Surrogate-model predictions

ML-estimated r²SCAN+rVV10 predicts that Ca3SnO (110) [Pm-3m] covered by Al (100) [Fm-3m] (remark: this method failed a lab check: work of separation) has a work of separation per unit area of 1.1 J m⁻².

ML-estimated r²SCAN+rVV10 predicts that MgSb2O6 (100) [P42/mnm] covered by CsF (100) [Fm-3m] has a work of separation per unit area of 0.35 J m⁻².

ML-estimated r²SCAN+rVV10 gives Cr2O3 (01-12) [R-3c] covered by ZrS3 (001) [P21/m] a work of separation per unit area of 0.42 J m⁻².

ML-estimated r²SCAN+rVV10 gives Pbcn FeAl3Si2(001) on Fm-3m PbSe(110) (remark: this method failed a lab check: work of separation) a work of separation per unit area of 1.24 J m⁻².